Estimates, from a fitted model

# ML-estimated static dielectric constant; ML-estimated heat conductivity [W/(m K)]; ML-estimated Young's modulus [GPa]
GaTiTaO6 36 3.92 267
V3In3Ce2O15 13 2.75 120
CsP3Se2O12 9 1.84 51
VGaO3 14 7.8 228
CuTeSe4 19 1.21 39.9
ZnFeInO4 13 8.1 172
Ca4LaPr3S10 18 1.09 82
MgHfO3 16 7.2 252
MnO9S2 6.6 2.84 29.3
Cs2B4O7 5.4 2.49 50
MoNi3O6 12 4.49 178
Li2Eu3Co2F17 7.7 1.98 69
Ba2CeSbO6 21 2.24 150
ordered In0.5Ga0.5DyO3 13 5.6 179
ZnTa2P6O21 8 2.95 94
Sr5As3.55Nb0.45O15 10 1.85 90
Ag3TaO4 14 1.33 48.0
RbI0.97Br0.03Cl2 6.3 0.494 13.5
C4HCl2RbSe4 6.3 1.31 14.9
Sr4GdB3O10 11 1.53 100
Hf0.85Y0.15O1.943 22 2.32 234
Sr15B2Br18O9 8 0.96 40.2
Rb6CdSeS3 7.5 0.87 23.9
Ge3(GdO3)4 13 2.88 131